# Values estimated by a neural network for materials that may not exist

With ML-r2SCAN+rVV10, we obtain for LiScSe2 (01-18) [R-3m] (from the bulk band edges) a VBM depth below vacuum of 5.43 eV. With ML-hybrid DFT (HSE06), we obtain for CuGaSe2 (1 1 0) [I-42d] (from the bulk band edges) a VBM depth below vacuum of 5.61 eV. With ML-DFT (r2SCAN), we obtain for BiSi2Se6 (0 1 0) [P-1] (from the bulk band edges) a VBM depth below vacuum of 5.78 eV. Calculations on CaZn3O4 (1 0 0) [Pmn21] (from the bulk band edges) with ML-hybrid DFT (HSE06) yield a VBM depth below vacuum of 5.90 eV. Calculations on CuVMoO6 (0 0 1) [P-1] (from the bulk band edges) with ML-r2SCAN+U yield a VBM depth below vacuum of 6.35 eV. With ML-DFT (r2SCAN), we obtain for the (100) surface of GdSiBO5 [P21/c] (from the bulk band edges) a VBM depth below vacuum of 7.24 eV. With ML-DFT (r2SCAN), we obtain for β2-Na2ThF6 (10-11) (from the bulk band edges) a VBM depth below vacuum of 9.62 eV. Calculations on Na2MgMnSn2S7 (0 1 -1) [P-1] (from the bulk band edges) with ML-hybrid DFT (HSE06) yield a VBM depth below vacuum of 6.02 eV. Calculations on the (010) surface of Ba2ErF7 [P21/c] (from the bulk band edges) with ML-r2SCAN+rVV10 (remark: 4f levels left out) yield a VBM depth below vacuum of 8.34 eV. Calculations on K4Fe3SbO8 (0 0 1) [P1] (from the bulk band edges) with ML-DFT (r2SCAN) yield a VBM depth below vacuum of 3.45 eV. Calculations on SrFe2O6 (10-11) [P-31m] (from the bulk band edges) with ML-hybrid DFT (HSE06) yield a VBM depth below vacuum of 7.63 eV. Calculations on the (110) surface of CdB2C2 [Pnnm] (from the bulk band edges) with ML-hybrid DFT (HSE06) yield a VBM depth below vacuum of 4.46 eV. With ML-hybrid DFT (HSE06), we obtain for Na2BiCl4·H2O (0 0 1) [Pnma] (from the bulk band edges) a VBM depth below vacuum of 7.30 eV. Calculations on Li2MgN2H2 (0 1 0) [Pbcn] (from the bulk band edges) with ML-hybrid DFT (HSE06) yield a VBM depth below vacuum of 4.49 eV. Calculations on the (111) surface of Al4SnO7 [C2/c] (from the bulk band edges) with ML-r2SCAN+U yield a VBM depth below vacuum of 6.17 eV. Calculations on RbK3Ag2Sb2 (1 0 0) [Pm] (from the bulk band edges) with ML-r2SCAN+rVV10 yield a VBM depth below vacuum of 2.14 eV. Calculations on the (010) surface of SrLaFeMoO6 [P21/m] (from the bulk band edges) with ML-r2SCAN+U yield a VBM depth below vacuum of 4.38 eV. Calculations on K2LiCoF6 (1 1 2) [Immm] (from the bulk band edges) with ML-r2SCAN+U yield a VBM depth below vacuum of 8.12 eV. With ML-hybrid DFT (HSE06), we obtain for Bi4Ta2O11 (0 1 0) [P-1] (from the bulk band edges) a VBM depth below vacuum of 6.01 eV. Calculations on Sr2BiScO6 (1 0 1) [I4/m] (from the bulk band edges) with ML-hybrid DFT (HSE06) yield a VBM depth below vacuum of 5.49 eV. With ML-hybrid DFT (HSE06), we obtain for CaY2HfSe6 (2 1 0) [C2] (from the bulk band edges) a VBM depth below vacuum of 5.82 eV. Calculations on the (20-1) surface of B2S3 [P1] (from the bulk band edges) with ML-DFT (r2SCAN) yield a VBM depth below vacuum of 6.31 eV. Calculations on CsAlS3 (3 3 -1) [Cc] (from the bulk band edges) with ML-DFT (r2SCAN) yield a VBM depth below vacuum of 5.15 eV. With ML-DFT (r2SCAN), we obtain for BaAcSnAsS4 (1 1 -1) [C2/c] (from the bulk band edges) a VBM depth below vacuum of 4.67 eV. Calculations on the (021) surface of Sr4FeO6 [C2/c] (from the bulk band edges) with ML-DFT (r2SCAN) yield a VBM depth below vacuum of 3.34 eV. With ML-DFT (r2SCAN), we obtain for CuAl2PTe2 (1 1 6) [I-4m2] (from the bulk band edges) a VBM depth below vacuum of 4.89 eV. Calculations on the (010) surface of Ca2ZnHg6O9 [Cc] (from the bulk band edges) with ML-r2SCAN+rVV10 yield a VBM depth below vacuum of 5.70 eV. Calculations on Mn2Al2O5 (0 0 1) [P-1] (from the bulk band edges) with ML-r2SCAN+U yield a VBM depth below vacuum of 5.05 eV. Calculations on Cs4Rb4Si3H8 (0 2 1) [Cm] (from the bulk band edges) with ML-hybrid DFT (HSE06) yield a VBM depth below vacuum of 2.32 eV. With ML-hybrid DFT (HSE06), we obtain for the (010) surface of Ca5Sn2As6 [Pbam] (from the bulk band edges) a VBM depth below vacuum of 2.63 eV. With ML-hybrid DFT (HSE06), we obtain for RhAsO4 (0 0 1) [Pnma] (from the bulk band edges) a VBM depth below vacuum of 7.99 eV. With ML-r2SCAN+rVV10, we obtain for the (10-1) surface of C6H8ClCrN2 [C2/c] (from the bulk band edges) a VBM depth below vacuum of 5.52 eV.